ML estimates for materials that may not exist.

When orthorhombic AuBaBrSe (space group Cmme, orthorhombic) is calculated with ML-r2SCAN meta-GGA, the integrated IR intensity (strongest peak) is 108 km/mol. We ran ML-r2SCAN and HSE06 on monoclinic BaClF5 (space group P21/m, monoclinic) and found that its integrated IR intensity (strongest peak) is 524 km/mol. We ran ML-r2SCAN meta-GGA on C3O3N2 (space group Cm) and found that its integrated IR intensity (strongest peak) is 1735 km/mol. When Mg2BeZnCd2S6 (space group P21) is calculated with ML-r2SCAN meta-GGA, the integrated IR intensity (strongest peak) is 669 km/mol. We ran ML-r2SCAN meta-GGA on orthorhombic InMgS4Ti (space group Imma, orthorhombic) and found that its integrated IR intensity (strongest peak) is 672 km/mol. When orthorhombic Bi3Ca2LuMg3O11 (space group Cmmm, orthorhombic) is calculated with ML-r2SCAN and HSE06, the integrated IR intensity (strongest peak) is 2650 km/mol. We ran ML-r2SCAN+rVV10 and r2SCAN on triclinic C2H5ZnF3O5Se (space group P-1, triclinic) and found that its integrated IR intensity (strongest peak) is 1820 km/mol. We ran ML-r2SCAN meta-GGA on Ca(BrO3)2 (space group Cc) and found that its integrated IR intensity (strongest peak) is 812 km/mol. We ran ML-r2SCAN+U and PBEsol+U on monoclinic Ba3Gd3NbO16Zr3 (space group P21/c, monoclinic) and found that its integrated IR intensity (strongest peak) is 3624 km/mol. When monoclinic Br3F27Li6Sb8 (space group Cm, monoclinic) is calculated with ML-r2SCAN meta-GGA, the integrated IR intensity (strongest peak) is 1515 km/mol. When hexagonal Be4KO7Sb (space group P63mc, hexagonal) is calculated with ML-r2SCAN meta-GGA, the integrated IR intensity (strongest peak) is 3004 km/mol. When monoclinic Ca3O14Sn4Sr3 (space group C2/c, monoclinic) is calculated with ML-r2SCAN meta-GGA, the integrated IR intensity (strongest peak) is 1913 km/mol.